ML estimates (not simulated directly):

two-layer LuOBr slab | ML-r2SCAN+rVV10 (remark: this method failed a lab check) | W_sep: 0.27 J m⁻²
two-layer CoNiSe4 slab | ML-r2SCAN+rVV10 (remark: this method failed a lab check) | W_sep: 0.69 J m⁻²
two-layer AuI slab | ML-r2SCAN+rVV10 (remark: this method failed a lab check) | W_sep: 0.26 J m⁻²
two-layer CrPSe3 slab | ML-r2SCAN+rVV10 (remark: this method failed a lab check) | W_sep: 0.29 J m⁻²
bilayer Cr3Se4 | ML-r2SCAN+rVV10 (remark: this method failed a lab check) | W_sep: 0.37 J m⁻²
two-layer PdSeS slab | ML-r2SCAN+rVV10 (remark: this method failed a lab check) | W_sep: 0.41 J m⁻²
two-layer Nb5H2Te4 slab | ML-r2SCAN+rVV10 (remark: this method failed a lab check) | W_sep: 0.38 J m⁻²
two-layer PdNbSe4 slab | ML-r2SCAN+rVV10 (remark: this method failed a lab check) | W_sep: 0.38 J m⁻²